Rough figures, taken from calculations and perturbed at random

α-Al2O3, single C atom replacing Al and interstitial O on neighbouring sites
functional: approximate HSE06
-1/-3 ionization level above the VBM: 5.62 eV

monoclinic HfO2, complex of a F_O substitution and In on the Hf site
functional: approximate HSE06
binding energy associated with F_O(+1) + In_Hf(-1) → F_O–In_Hf(0): 0.52 eV